{"formula": "I2O5", "sg": "C2/c", "xc": "ML-r2SCAN meta-GGA", "hole eff. mass [m₀]": 1.90}
{"formula": "FrTaSeO6", "sg": "Imma", "xc": "ML-r2SCAN meta-GGA", "hole eff. mass [m₀]": 2.41}